Machine-learning estimates, not calculations

* fluorite CaF2, complex of W at a site normally held by Ca and the Te_F substitutional defect at nearest-neighbour separation: surrogate HSE06 (remark: shallow levels aren't counted) charge transition level (+5/+4) below the conduction band minimum 7.81 eV